Estimates from a network trained on simulations for known or invented materials (not first-principles results):

With ML-r²SCAN shifted to the HSE06 gap, we obtain for Ag47InS24 [P2/m] an α at 589 nm (direct transitions only) of 5.0 per μm.